Task: estimate the ML model of the study of adsorption in HSE06+D4 (starting from r2SCAN's structures) result for the Hf3Na6Te4S2 (001) surface [P-42m, tetragonal].
Answer: HSE06+D4 adsorption energy of hydrogen -0.03 eV

Task: estimate the ML-RPBE result for the CdY16Si11 (100) surface [P-4, tetragonal].
Answer: RPBE-calculated hydrogen adsorption energy ΔE_H* -0.89 eV

Q: What does ML-RPBE give for the Au4Rh5Pd3 (001) surface [P4/mmm, tetragonal]?
A: The E_ads of COOH (RPBE) is 0.05 eV.

Q: What does ML-RPBE give for the Cu3Pm (10-10) surface [P63/mmc, hexagonal]?
A: The RPBE-calculated hydrogen adsorption energy ΔE_H* is -0.38 eV.

Task: estimate the ML-RPBE result for the (001) surface of BaY6ThC10 [P2/m].
Answer: RPBE-calculated nitrogen adsorption energy ΔE_N* -0.81 eV

Q: What does ML-RPBE give for the (001) surface of Ti4PdInN2 [P2/m]?
A: The RPBE-calculated chlorine adsorption energy ΔE_Cl* is -0.91 eV.

Task: estimate the ML model of the study of adsorption in HSE06 (starting from r2SCAN's structures) result for the AlGe4 (001) surface [I41/a, tetragonal].
Answer: energy of nitrogen adsorption with the Heyd–Scuseria–Ernzerhof (HSE06) functional 0.39 eV

Q: What does ML-RPBE give for the (111) surface of P8IrAu7Sn8 [F-43m]?
A: The RPBE-calculated hydrogen adsorption energy ΔE_H* is -0.30 eV.